Estimates for ideal, clean interfaces

I4/mcm CoSn2 (110) on a R-3m NaInSe2 (01-12) substrate; surrogate r²SCAN+rVV10 (remark: this method failed a lab check: work of separation); work of separation W_sep 0.62 J/m^2
P6_3/mmc Pt2B (0001) on a Fd-3m C (100) substrate; surrogate r²SCAN+rVV10 (remark: this method failed a lab check: work of separation); work of separation W_sep 3.87 J/m^2